crystal, space group, system, method, remark, result
InAlAs₂(001) contacted by V₂Ga₅, -, -, ML-r2SCAN, -, interfacial energy γ 1.01 J m-2
orthorhombic Mn₁₄Co₁₈Ir, "C222₁, no. 20", -, ML-PBEsol, -, heat of formation 0.02 eV/atom
InSe(0001) (P6₃/mmc) on InTaO₄(010) (P2/c), -, -, ML-r2SCAN+rVV10 with HSE06 band edges, -, band offset VBM(film) − VBM(substrate) 1.94 eV
monolayer BiOI on Rh(110), -, -, ML-r2SCAN+rVV10, -, Wad (unrelaxed) 1.05 J m-2
In2HfO5, C2/c, -, ML-r2SCAN, without LO-TO splitting, highest phonon wavenumber at q = 0 (without LO–TO splitting) 738 cm^-1
Fe2Rh5Ge, Pbam, "Rh migration by the interstitial mechanism, path: the easiest", ML-r2SCAN on a learned potential's paths, -, Em 0.59 eV
K₃OI(100) (Pm3̄m) on an IrGe(001) (Pnma) substrate, -, -, ML-r2SCAN+rVV10, this method failed a lab check, work per unit area to separate the interface into two free surfaces 1.86 J m-2
tetragonal IrCuZn₆, "P4/mmm, no. 123", "neutral Ir vacancy, in the iridium-rich limit", ML-r2SCAN, -, defect formation energy 1.28 eV
Si0.09375Ge0.90625/Hg0.25Zn0.5Mg0.25S on InP(001), -, -, ML-HSE06+SOC, this method failed a lab check, band offset CBM(second layer) − CBM(first layer) 0.04 eV
tetragonal CaPt₂In₇, "I4/mmm, no. 139", -, ML-r2SCAN, -, elastic shear modulus 33.0 GPa
monoclinic SrLaTi₃BiO₁₀, "Pc, no. 7", -, ML-r2SCAN+U, -, heat of formation -3.20 eV/atom
rhombohedral HfZr₂B₆, "R3̄m, no. 166", -, ML-r2SCAN, -, bulk resistivity at room temperature 6.2 micro-ohm cm
orthorhombic Ca₅Fe₆O₁₄(110) slab, "Cmc2₁, no. 36", -, an ML model of the study of adsorption in HSE06+D4 (starting from r2SCAN's structures), -, HSE06-D4 adsorption energy of OH 0.42 eV
crystalline Au₃HfC₄/a-SiO₂, -, -, ML-r2SCAN, a learned potential made the glass, W_sep (unrelaxed) 0.72 J m-2
glassy 47.5ZnO–29.4ZrO₂–13Ga₂O₃–10.2SnO₂ (mol%), -, -, ML-r2SCAN+rVV10, a learned potential made the glass, tensile modulus 112 GPa
Cu, Fm-3m, dilute Si solute, ML-r2SCAN, -, solution energy referenced to the solute's elemental chemical potential -0.22 eV
triclinic ZrAlGeRhO₇, "P1̄, no. 2", Zr self-interstitial, ML-HSE06, further charges may be stable, (+/0) defect level above the top of the valence band 2.69 eV
orthorhombic CsYMnS₃, "Cmcm, no. 63", -, ML-HSE06, -, estimated band gap 3.20 eV
rhombohedral Fe₂AgPtO₅, "R3m, no. 160", temp. 300 K, ML-r2SCAN+U, -, isotope-pure lattice thermal conductivity (LTC) 6.8 W m⁻¹ K⁻¹
tetragonal YMg₆Zr(001) slab, "P4/mmm, no. 123", -, ML-r2SCAN+rVV10, -, electron work function 3.41 eV
tetragonal silver gallium selenide (AgGaSe₂), "I4̄2d, no. 122", "Ag–Ga antisite pair, charge: 0", ML-r2SCAN, -, energy required to interchange two atoms on nearby lattice sites 1.46 eV
monoclinic K₄W₃Mo₃O₂₀(101̄) slab, "P2₁, no. 4", from the bulk band edges, ML-r2SCAN+U+rVV10, -, E_vac − E_VBM 7.04 eV
triclinic MgGeNb₂, "P1̄, no. 2", -, ML-r2SCAN+rVV10, -, estimated band gap 0.00 eV
La3MnAs5, I4/mcm, -, ML-r2SCAN, -, heat of formation -1.26 eV/atom